## In2PdCu in P4/mmm
ML-r2SCAN results
product of bulk resistivity and mean free path (ρ_0λ) along the optimal axis: 10 ×10⁻¹⁶ Ω m²

## SrZrAl2CoSe7 in Cm
ML-r2SCAN+rVV10 results
predicted band-gap deformation potential dE_g/d ln V: 1.7 eV